Learned estimates of DFT results

CaPtO3(001) [Cmcm] deposited on silver gallium telluride (103) [I-42d] | ML-r2SCAN+rVV10 with HSE06 band edges | Ec(CaPtO3) - Ec(AgGaTe2) 0.99 eV